# Output of a DFT surrogate

## Y11La5O24 (space group #1)
ML-HSE06 results
predicted band gap: 5.26 eV

## interface of GaAs0.5Sb0.5 with Zn0.125Cd0.25Mg0.625Se, (001) orientation, at the in-plane lattice constant of InP
ML-HSE06 + spin-orbit coupling results
remark: this method failed a lab check
electron barrier from the first layer into the second: 0.14 eV

## interface of LaScO3 with BiLuO3, (001) orientation, at the in-plane lattice constant of NaTaO3
an ML model of a dielectric-dependent hybrid + spin-orbit coupling results
remark: this method failed a lab check
hole barrier from the first layer into the second: -1.07 eV

## ZrGeSi2Se6 (space group #7)
ML-r²SCAN+rVV10 results
shear modulus: 16.7 GPa